Learned estimates of DFT results for real and hypothetical materials (not calculations).

## Hf0.55Ta0.25B0.11Nb0.09O2.115 glass
ML-r2SCAN+rVV10 results
remark: a learned potential made the glass
density: 7.84 g/cm³

## MoBaF9 (space group P-3)
ML-r2SCAN+rVV10 results
formation energy: -2.88 eV per atom

## Co2NiSb3Pt3 (space group P63/mcm)
ML-r²SCAN results
formation energy: -0.09 eV per atom

## Cs6H3BrF2 (space group C2/m)
ML-r2SCAN+rVV10 results
estimated band gap: 3.47 eV

## NiTe2/monolayer BiOBr contact
ML-r2SCAN+rVV10 with HSE06 band edges results
remark: this method failed a lab check
electron barrier: -0.15 eV

## Ta3Nb7FeSnW2 (space group P-4m2)
ML-r²SCAN results
estimated band gap: 0.00 eV

## InAsS4 (space group I-4), S-site vacancy
ML-HSE06 results
remark: further charges may be stable
transition level above valence band (+1/0): 0.66 eV

## NiPdV2O8 (space group P-3m1)
ML-r2SCAN+U results
electron effective mass: 4.3 electron masses

## Ga(010) on Ti-ended Ti2SnC(0001) (211 MAX structure)
ML-r2SCAN+rVV10 results
remark: this method failed a lab check
work of separation: 3.69 J/m²

## CaNi3Ti4O12 (space group I4/mmm)
ML-r²SCAN results
electronic permittivity by r2SCAN: 6.33

## hexagonal TaSi2(0001)/hexagonal GaN(0001)A stack, lattice match 2
ML-r2SCAN+rVV10 with HSE06 band edges results
remark: this method failed a lab check
electron barrier: 1.01 eV

## Sc5Pb3 on In2AsP(110)
ML-r²SCAN results
interface energy: -1.22 J/m²

## interface between HfGa3 and H-terminated diamond(110)
ML-r2SCAN with HSE06 band edges results
remark: this method failed a lab check
electron barrier: 4.91 eV

## NaK2YSb2 (space group P-3m1)
ML-r²SCAN results
hole mass: 0.45 m_e

## MnIn4Ni2F2 (space group Pm)
ML-r²SCAN results
plasma frequency: 3.30 eV

## ReTc gate electrode on ZrO2
ML-r²SCAN results
remark: a learned potential made the glass
unrelaxed work of separation: 2.82 J/m²

## amorphous Sb12Te56Si32
an ML model of a learned potential results
density: 4.52 g/cm³

## TiWB4 (space group Immm)
ML-r²SCAN results
plasma frequency: 7.16 eV

## Ba0.5Ca0.5TiO3–Ba0.5Sr0.5TiO3 heterointerface, (001) orientation, at the in-plane lattice constant of NaTaO3
an ML model of a dielectric-dependent hybrid+SOC results
remark: this method failed a lab check
electron barrier from the first layer into the second: -0.01 eV

## LaV2B6 (space group Immm), (110) surface
ML-r²SCAN results
surface energy: 2.10 J/m²

## CeGa (space group Fd-3m)
ML-r²SCAN results
bulk modulus: 56 GPa

## Ag3SbSe2S2 (space group C2), H interstitial defect
ML-HSE06 results
remark: further charges may be stable
transition level above valence band (0/-1): 0.95 eV

## hexagonal YCo5(0001)/cubic Ge(100) stack
ML-r2SCAN+rVV10 results
remark: this method failed a lab check
work of separation: 3.19 J/m²

## Cu6SbAs (space group I213)
ML-r2SCAN+rVV10, quasi-harmonic to first order results
mean linear thermal expansion at 300 K by r2SCAN: 20.1 10⁻⁶/K